Crystal; Space group; Case; Functional; Remark; Result
NbCaO₂N; P4mm; -; ML-DFT (r2SCAN); -; electronic dielectric constant 5.09
ReThKN₄; P2₁/m; -; ML-DFT (r2SCAN); -; mh 4.8 m0
amorphous SiO₂/HfO₂ with a mixed-oxide dipole layer (75% In, 25% Ba); -; -; ML-DFT (r2SCAN); "a learned potential made the glass; this method failed a lab check; the HfO2 is largely crystalline"; ΔVth -0.603 V
amorphous Zr65Ge18Ta17 oxide; -; -; ML-DFT (r2SCAN); a learned potential made the glass; εs 19.3
Zn₂Li₂AgF₇; I4/mmm; -; ML-DFT (r2SCAN); -; ΔEf -2.51 eV/atom
Cs3TiGeTe3Se3; P1; (1-10) surface, from the bulk band edges; ML-r2SCAN+rVV10; -; IP 4.26 eV
amorphous Si72Mg18Al10 oxide; -; -; ML-r2SCAN+rVV10; a learned potential made the glass; density 2.44 g cm⁻³
P63mc InN(11-20) on P-4m2 InGaAs2(112) [zincblende (110)]; -; -; ML-r2SCAN+rVV10 with HSE06 band edges; -; valence band offset Ev(InN) − Ev(InGaAs₂) -1.04 eV
AgMg₃Sr₄; I4/mmm; -; ML-DFT (r2SCAN); -; plasma frequency 4.12 eV
non-crystalline Se₀.₆₂Ge₀.₁₉As₀.₁₉; -; -; ML-r2SCAN+rVV10; a learned potential made the glass; E 14.8 GPa
Zr; P6₃/mmc; dilute Al dopant; ML-DFT (r2SCAN); -; solution enthalpy referenced to the pure solute element -0.83 eV
PbSnO3/La0.5Y0.5Ga0.5Sc0.5O3 on La0.5Y0.5ScO3(001); -; -; an ML model of a dielectric-dependent hybrid+SOC; this method failed a lab check; valence band offset Ev(PbSnO₃) − Ev(La₀.₅Y₀.₅Ga₀.₅Sc₀.₅O₃) 0.62 eV
HfBa₂O₄; I4/mmm; -; ML-DFT (r2SCAN); -; r2SCAN high-frequency relative permittivity 4.06
Ir₅CoMn₂; Pmm2; -; ML-DFT (r2SCAN); -; predicted electronic band gap 0.00 eV
SbVW₂O₈; P2/c; -; ML-r2SCAN+U; -; conduction-band effective mass 5.8 m0
P63/mmc Ti2AlN(0001) on Pnma Ca2Ge(100); -; -; ML-r2SCAN+rVV10 with HSE06 band edges; this method failed a lab check; Schottky barrier height for electrons 0.17 eV
CdP2; P43212; Ge on Cd's site; an ML model of the study of a defect (r2SCAN, against HSE06's band edges); further charges may be stable; defect formation energy at mid-gap under the most favorable growth conditions 1.16 eV
VIr₃/SiGe(100) interface; -; -; ML-r2SCAN with HSE06 band edges; this method failed a lab check; Schottky barrier height for electrons 0.77 eV
Pd; Fm-3m; dilute Pt dopant; ML-DFT (r2SCAN); -; solution enthalpy referenced to the pure solute element -0.10 eV
NbAs(001) (I4₁md)/TiS₃(001) (P2₁/m) interface; -; -; ML-r2SCAN+rVV10; this method failed a lab check; ideal work of separation (W_sep) 3.27 J/m2
TiRh₂Ag₂S₆; C2/m; -; ML-DFT (r2SCAN); -; bulk modulus B 56 GPa
AgScCaSe₃; Cmcm; -; ML-hybrid DFT (HSE06); -; predicted electronic band gap 1.73 eV
Nb₄HfC₄; I4/m; (001) facet; ML-DFT (r2SCAN); -; specific surface energy 1.89 J/m2
ML InSe contacted by Rh(110); -; -; ML-r2SCAN+rVV10; -; work of separation without relaxation 1.97 J/m2
AcBeLiRb3Te6U; P-1; Te-on-U antisite defect, in the growth limit that most favours this defect; ML-r2SCAN+rVV10 with HSE06 band edges; further charges may be stable; defect formation energy E^f for a mid-gap Fermi level 1.41 eV
non-crystalline Sn₀.₄₈Hf₀.₃₅Zr₀.₁₇O₂; -; -; ML-r2SCAN+rVV10; a learned potential made the glass; density 7.37 g cm⁻³
Mo(110) bonded to MgB-terminated MgB₂(10−14) (aluminium diboride structure); -; -; ML-r2SCAN+rVV10; this method failed a lab check; separation work 3.50 J/m2
NbInSr₂O₆; P2₁; (111) facet; ML-RPBE; -; RPBE adsorption energy of C 3.79 eV
MgI₂(0001) (P-3m1)/HfO₂(111) (Fm-3m) heterojunction; -; -; ML-r2SCAN+rVV10 with HSE06 band edges; -; valence band offset Ev(MgI₂) − Ev(HfO₂) 1.06 eV
Cu₂RhLi; R-3m; -; ML-DFT (r2SCAN); -; predicted electronic band gap 0.00 eV
Ta₂Zn₃S₈; C2/c; (110) facet; ML-DFT (r2SCAN); -; IP 6.20 eV
NbInRa₂O₆; Fm-3m; -; ML-DFT (r2SCAN); -; directionally averaged lattice thermal conductivity κl at 300 K for a monoisotopic composition (Peierls–Boltzmann equation, r2SCAN) 6.4 W/m·K